orthorhombic diplatinum silicide [Cmcm, No. 63] / ML-r2SCAN / stiffness matrix element C44 47.2 GPa